Estimated by a model fitted to DFT

estimated HSE06 run on wurtzite BeO [P63mc], Na at a site normally held by Be in the first coordination shell of an extra Cr atom between lattice sites finished: association energy for Na_Be(-1) + Cr_i(+2) → Na_Be–Cr_i(+1) = 2.01 eV
estimated HSE06 run on zinc-blende GaSb, complex of substitutional N on the Sb site and interstitial H at nearest-neighbour separation finished: Fermi-level-dependent binding energy at the conduction band's bottom = 1.27 eV
surrogate HSE06 run on wurtzite GaN [P63mc], nearest-neighbor pair of a N vacancy and a W_Ga substitution finished: reaction energy gain for W_Ga(+1) + v_N(+1) → W_Ga–v_N(+2) = 0.48 eV
ML-predicted HSE06 run on α-quartz SiO2, complex of Zn at a Si site and a Li atom at an interstitial site finished: binding energy of the -1 complex = 2.82 eV
ML-predicted HSE06 run on α-Al2O3, P on Al's site next to S on O's site finished: binding energy (positive if they attract) (Fermi level at the valence band's top) = -1.83 eV
ML-HSE06 run on zinc-blende CdTe [F-43m], Na on Cd's site next to interstitial F finished: complex binding energy for total charge -1 = 0.32 eV
ML-predicted HSE06 run on bulk 2H-WSe2, strontium on the tungsten site beside an oxygen atom occupying a selenium site finished: binding energy for E_F pinned at the valence band's top = 1.15 eV
ML-estimated HSE06 run on orthorhombic Si2N2O, Ti_Si-Mn_i complex finished: complex binding energy, Ti_Si(0) + Mn_i(0) → Ti_Si–Mn_i(0) = 1.31 eV
ML-HSE06 run on diamond cubic Si, extra Si atom between lattice sites adjacent to interstitial N finished: pair binding energy for a Fermi level at mid-gap = 3.37 eV
estimated HSE06 run on monoclinic HfO2 [P21/c], vacancy on the Hf site paired with a Ni interstitial finished: defect-pair binding energy for v_Hf(-4) + Ni_i(+2) → v_Hf–Ni_i(-2) = 4.59 eV
ML-HSE06 run on crystalline InGaZnO4, with Ga and Zn ordered in rows, nearest-neighbor pair of substitutional W on the In sublattice and a Ti atom occupying a Zn site finished: binding energy of the pair in charge state +4 = -1.02 eV
estimated HSE06 run on wurtzite AlN, Fe on Al's site next to interstitial Na finished: binding energy in the neutral charge state = 3.23 eV
surrogate HSE06 run on fluorite CeO2, nearest-neighbour configuration of a single Li atom replacing Ce and an extra Fe atom between lattice sites finished: energy released by the reaction Li_Ce(-2) + Fe_i(+3) → Li_Ce–Fe_i(+1) = 2.86 eV
ML-estimated HSE06 run on diamond, Ga_C-O_C complex finished: binding energy, neutral complex from neutral partners = 5.39 eV
ML-predicted HSE06 run on wurtzite ZnO, Ge on the Zn sublattice directly beside a single Ag atom replacing Zn finished: pair binding energy for a Fermi level at the conduction band's bottom = 0.91 eV
ML-estimated HSE06 run on HfSiO4 [I41/amd], Nb replacing a Si atom next to interstitial H finished: binding energy (positive if they attract) (Nb_Si(0) + H_i(-1) → Nb_Si–H_i(-1)) = 1.09 eV